Surrogate-model predictions for materials that may not exist (not first-principles results).

Within ML-r2SCAN with HSE06 band edges, a F-on-O substitution (F_O) in monoclinic C4H8Cl3NO (space group Cc) (under the most favorable growth conditions for the defect) (remark: further charges may be stable) is found to have an energy of defect formation with the Fermi level at the gap centre of 1.8 eV.

amorphous Lu0.7Si0.3O1.65 on InGaSb2 was studied in ML-r2SCAN with hybrid band edges (remark: a learned potential made the glass; this method failed a lab check), where its conduction band offset (barrier for electrons) equals 3.3 eV.